# Approximate values from a learned model for known or invented materials (not simulated directly)

Within ML-r2SCAN+rVV10 with HSE06 band edges, an InSe(0001) (P6₃/mmc)/monoclinic ScTaO₄(010) stack is found to have a barrier height for holes going from InSe to ScTaO₄ of 2.33 eV.
Within ML-r2SCAN+rVV10 with HSE06 band edges, P4/nmm LiOH(001) on Pna21 MgGeN2(010) is found to have a barrier height for holes going from LiOH to MgGeN₂ of -2.29 eV.
monoclinic ordered Ni₂Mo₀.₂₅W₀.₇₅O₆ [P2/c, No. 13] was studied in ML-hybrid DFT (HSE06), where its high-frequency relative permittivity equals 5.62.
In0.25Ga0.75As/In0.0625Ga0.9375As0.9375P0.0625 on GaAs(001) was studied in ML-HSE06+SOC (remark: this method failed a lab check), where its barrier height for holes going from In₀.₂₅Ga₀.₇₅As to In₀.₀₆₂₅Ga₀.₉₃₇₅As₀.₉₃₇₅P₀.₀₆₂₅ equals 0.11 eV.
O substituting for As in rhombohedral ZnAlAsSe [R3m, No. 160] (in the growth regime where the defect forms most readily) was studied in ML-r2SCAN with HSE06 band edges (remark: further charges may be stable), where its energy of defect formation with the Fermi level at the gap centre equals 2.70 eV.
Within ML-hybrid DFT (HSE06), cubic B₃Hf₂Pa₃O₁₆ [Im3̄m, No. 229] is found to have a predicted band gap of 4.56 eV.
Within ML-DFT (r2SCAN), the ZrNi₂Ga/InAs(110) interface is found to have an areal energy density of the interface of 0.30 J/m².
Within ML-DFT (r2SCAN), amorphous HfSiO₄ with a Pb₃Os overlayer (remark: a learned potential made the glass) is found to have an unrelaxed work of adhesion of 0.17 J/m².
A dilute Sn solute in Pd (palladium) was studied in ML-DFT (r2SCAN), where its heat of solution with respect to the pure elemental solute equals -2.04 eV.
Within ML-DFT (r2SCAN), monoclinic Y(TeO₃)H [P2₁/m, No. 11] is found to have a hole mass of 1.74 m0.
Within ML-DFT (r2SCAN), the (101̄0) face of trigonal Zr₉CoPd₉Pb₈Bi [P31m, No. 157] is found to have a F adsorption energy (r2SCAN) of -2.31 eV.
Te on Sb's site in Ti2Ni2GaSb [I-42d] (in the growth that favours it most) was studied in ML-r2SCAN with HSE06 band edges (remark: further charges may be stable), where its energy of defect formation with the Fermi level at the gap centre equals -0.05 eV.
Within ML-DFT (r2SCAN), monoclinic BaZnF₄ (barium zinc fluoride) [P2₁/c, No. 14] is found to have an ε∞ (r2SCAN) of 2.38.
orthorhombic KGaSn₂Ge₄Se₁₄ [Pmm2, No. 25] was studied in ML-r2SCAN+rVV10, where its electron effective mass equals 0.45 m0.
A neutral Ge vacancy in Ge4HgS5 [R3m] (Ge-rich) was studied in ML-DFT (r2SCAN), where its E_form equals 0.69 eV.
Within ML-r2SCAN+rVV10 with HSE06 band edges, an orthorhombic AlGaN₂(100) [wurtzite (11-20)]/rhombohedral Bi₂Se₃(0001) stack is found to have a barrier height for holes going from AlGaN₂ to Bi₂Se₃ of -0.47 eV.
Within an ML model of the study of adsorption in HSE06 (starting from r2SCAN's structures), the (151) face of orthorhombic Ta₂CoC [Cmcm, No. 63] is found to have a HSE06-calculated hydrogen adsorption energy ΔE_H of -1.07 eV.
Within ML-r2SCAN, quasi-harmonic to first order, rhombohedral MnTiO₃ (manganese titanate) [R3̄, No. 148] is found to have a r²SCAN orientation-averaged coefficient of linear thermal expansion at 300 K of 8.5 ppm/K.
Within ML-DFT (r2SCAN), monoclinic Hf₂Sc₇SiS₁₁ [C2/m, No. 12] is found to have an intraband plasma frequency of 3.17 eV.
HfNiSb [P63mc] was studied in ML-DFT (r2SCAN), where its shear modulus μ equals 56 GPa.
The (112) surface of Gd2TiVO6 [P21/c] was studied in ML-DFT (r2SCAN), where its IP equals 3.62 eV.
a cubic MgAl₂O₄(100)/orthorhombic Bi₂TeO₆(010) stack, lattice match 2 was studied in ML-r2SCAN+rVV10 with HSE06 band edges, where its barrier height for holes going from MgAl₂O₄ to Bi₂TeO₆ equals -0.69 eV.
orthorhombic InGaN₂(100) [wurtzite (11-20)] deposited on orthorhombic KNbO₃(010), lattice match 4 was studied in ML-r2SCAN+rVV10 (remark: this method failed a lab check), where its interface separation energy equals 1.21 J/m².
rhombohedral K₃ZrBr₃Cl₃ [R3̄, No. 148] was studied in ML-r2SCAN+rVV10, where its formation energy from the elements equals -2.02 eV/atom.